Wherever a method is named below, the value is a machine-learned estimate of what it would give, not a calculation or measurement. Some random noise has been added.

For Cu on Si(110) with an interstitial Cl atom at the interface (remark: an idealized interface), we find the estimated r2SCAN segregation energy (minimum dopant energy over interface sites minus its energy within the semiconductor) to be about -1.33 eV.
The predicted relaxed interfacial work of separation for the Zn(0001)/NbB(111) (CrB structure) stack with 4.9 Cl atoms per square nanometre between the layers (remark: this method has passed no lab check, and failed one on pairs that react), using estimated r2SCAN+rVV10, is 0.6 J/m².
Estimated r2SCAN | the EuSi$_2$/SiGe(001) heterointerface hosting an extra B atom between lattice sites (remark: an idealized interface) | minimum segregation energy (interface minus semiconductor interior, at the most favourable site) | about -3.3 eV
Estimated r2SCAN predicts the interfacial segregation energy for interstitial vanadium where Pt$_3$Si meets SiGe(001) (remark: an idealized interface) to be about -2.1 eV.
What does estimated r2SCAN give for the relaxed work of separation (cost per unit area of detaching the film, with the impurity on the more favourable face) of a film of Cr(110) on VC(110) (rock salt structure) with O at 0.58 monolayer coverage at the interface (remark: not checked against measurements)? about 1.5 J/m².
Modelling the P_O–Sc_Zn center in monoclinic IGZO (P2/m, compositionally ordered alloy) with estimated HSE06, one finds that the binding energy Eb for neutral defects (energy cost of separating the pair) is about 1.2 eV.
Estimated r2SCAN | the interface between Al$_3$Sc(111) and Ta$_2$C(0001) (anti-CdI2 structure) containing H at a dose of 5.5e14 cm^-2 (remark: not checked against measurements) | relaxed adhesion energy (work per area to split the interface, minimized over which surface keeps the impurity) | 2.7 J/m²
The estimated r2SCAN interface segregation energy (lowest-energy interface site minus semiconductor bulk site) for interstitial S in the interfacial region of Tl/Ge(001) (remark: an idealized interface) is -2.9 eV.
We report the estimated HSE06 trap binding energy (last interstitial only, all species neutral, positive if trapped) for a single Na interstitial trapped by the SnV complex in diamond-cubic Ge (Fd-3m) as about 1.5 eV.
For reference, the estimated HSE06 E_bind (neutral defects, positive means attraction) for a nearest-neighbor Ge_{Al}–Co_{i} pair in θ-Al2O3 is 1.29 eV.
Note that the estimated HSE06 total neutral-cluster binding energy for a vacancy decorated with three N and one Ge on adjacent substitutional sites in diamond cubic Si (#227) is 7.9 eV.
Within estimated HSE06, the binding energy (> 0 is attractive) for neutral pair from neutral constituents for the Li_Ge–Au_i complex in zincblende Si0.5Ge0.5 (alloy with ordered site occupancy) comes to about 3.54 eV.
We consider an interface holding Mg at an areal density of 6.0 nm^-2 between CoAl(110) and TiO$_2$(101) (rutile structure) (remark: not checked against measurements), for which the estimated r2SCAN relaxed work of separation (cost per unit area of detaching the film, with the impurity on the more favourable face) is about 1.76 J/m².
For Li at an interstitial site sitting between the Na film and the Si(001) surface (remark: an idealized interface), the estimated r2SCAN interfacial segregation energy is about -0.6 eV.
The estimated HSE06 number for the E_bind for neutral pair from neutral constituents (positive means attraction) of a ruthenium interstitial next to tantalum at the silicon position (Ru_i–Ta_Si) in zincblende Si0.5Ge0.5 (alloy with ordered site occupancy) is 1.7 eV.
